Surrogate-model predictions

With ML-predicted r²SCAN+rVV10, we obtain for the orthorhombic Pd3Te2 (010)/cubic CuAu3 (100) interface a work per unit area to separate the interface into two free surfaces of 2.43 J m-2.